Estimates for ideal, clean interfaces

According to ML-r²SCAN+rVV10, Ni2Si(100) (Co2Si structure) with a Sr(001) overlayer (remark: this method has passed no lab check, and failed one on pairs that react) has a reversible work per unit area to separate the interface into two free surfaces of 2.11 J m-2.